Estimated by a model fitted to DFT

formula  symmetry  system  functional  binding energy (positive if they attract) (I_O(+3) + H_i(+1) → I_O–H_i(+4)) [eV]
monoclinic hafnium dioxide  P2<sub>1</sub>/c, monoclinic  I-H pair (I<sub>O</sub>–H<sub>i</sub>)  surrogate DFT-HSE06  -0.23